Estimated by a model fitted to DFT

zinc-blende CdTe, one N atom in an interstitial position directly beside interstitial H
functional: estimated HSE06
binding energy (positive if they attract) (H_i(+1) + N_i(-1) → H_i–N_i(0)): 1.41 eV

4H-SiC, Cl on Si's site next to K on C's site
functional: ML-predicted HSE06
remark: shallow levels aren't counted
E(+3/+2) − E_VBM: 0.09 eV

diamond cubic Si, Au substituting for Si in the first coordination shell of the Al_Si substitutional defect
functional: ML-predicted HSE06
complex binding energy, Al_Si(-1) + Au_Si(+1) + h⁺ → Al_Si–Au_Si(+1): 1.27 eV

h-BN (P63/mmc), As on N's site next to Be on B's site
functional: estimated HSE06
remark: shallow levels aren't counted
+1/0 thermodynamic level (from VBM): 1.8 eV

ceria (CeO2) (Fm-3m), C on O's site next to a vacancy of O
functional: ML-HSE06
E_B (neutral): 1.74 eV

beta-Si3N4 (P63/m), nearest-neighbour pair of a single C interstitial and substitutional Hf on the Si site
functional: estimated HSE06
binding energy of the complex formed via Hf_Si(0) + C_i(+2) → Hf_Si–C_i(+2): 0.62 eV

α-quartz SiO2, one Al atom in place of a host Si atom as a nearest neighbour of a vacancy on the Si sublattice
functional: ML-HSE06
complex binding energy for total charge +1: 2.44 eV

GaP (F-43m), interstitial Mn atom in the +1 charge state, zinc-blende
functional: estimated HSE06
migration enthalpy: 0.58 eV

ferroelectric orthorhombic HfO2, nearest-neighbor pair of a vacant O site and P on the Hf site
functional: ML-predicted HSE06
complex binding energy for total charge +3: 0.88 eV

wurtzite ZnO, molybdenum on the zinc site paired with a Mn_i interstitial
functional: ML-predicted HSE06
binding energy when E_F lies at mid-gap: -0.76 eV

w-AlN, one Ti atom in place of a host Al atom immediately neighbouring substitutional As on the N site
functional: surrogate HSE06
remark: shallow levels aren't counted
+3/+2 level relative to the VBM: 0.22 eV

WSe2 (P63/mmc), interstitial Mo diffusion, bulk 2H, charge +1
functional: surrogate r2SCAN
migration energy: 1.33 eV

zinc-blende ZnSe (F-43m), Se vacancy adjacent to a single Al atom replacing Zn
functional: ML-HSE06
complex binding energy for total charge +1: 0.03 eV

CaF2 (Fm-3m), I migration by the interstitial mechanism, fluorite-type, charge +3
functional: surrogate r2SCAN
migration barrier: 2.01 eV

periclase (MgO), one La atom in place of a host Mg atom with C occupying one Mg site as its nearest neighbour
functional: estimated HSE06
remark: shallow levels aren't counted
thermodynamic -2/-4 level above the valence band: 6.11 eV

HfSiO4 (I41/amd), Na_i interstitial beside interstitial Hf
functional: ML-estimated HSE06
remark: shallow levels aren't counted
thermodynamic +1/0 level above the valence band: 5.76 eV

tetragonal SrTiO3, complex of Fe occupying one Ti site and substitutional Y on the Ti site at nearest-neighbour separation
functional: estimated HSE06
defect-pair binding energy for Fe_Ti(-1) + Y_Ti(-1) → Fe_Ti–Y_Ti(-2): -0.15 eV

bixbyite Y2O3, one Hf atom in place of a host Y atom with substitutional As on the O site as its nearest neighbour
functional: ML-HSE06
remark: shallow levels aren't counted
+3/+2 level, VBM-referenced: 1.66 eV

bixbyite In2O3, nearest-neighbour pair of Al on the In sublattice and a single B atom replacing In
functional: ML-predicted HSE06
remark: shallow levels aren't counted
charge transition level (+2/+1) below the conduction band minimum: 2.21 eV

ZrO2 (P21/c), interstitial Pt diffusion, monoclinic, charge +4
functional: ML-predicted r2SCAN
long-range migration barrier: 3.39 eV

β-Ga2O3, nearest-neighbor pair of substitutional Ni on the Ga sublattice and a Mn_Ga substitution
functional: estimated HSE06
binding energy of the neutral pair: 0.67 eV

θ-Al2O3 (C2/m), interstitial O atom as a nearest neighbour of the Cu-on-Al substitution
functional: ML-estimated HSE06
E_B (neutral): 0.97 eV

zinc-blende Si0.5Ge0.5, substitutional tin on the germanium site paired with substitutional vanadium on the silicon site, ordered mixed crystal
functional: surrogate hybrid DFT (HSE06)
remark: shallow levels aren't counted
(0/+1) level relative to the valence band maximum: 0.21 eV

wurtzite GaN (P63mc), vacancy of Ga next to interstitial Co
functional: estimated HSE06
neutral binding energy: 5.79 eV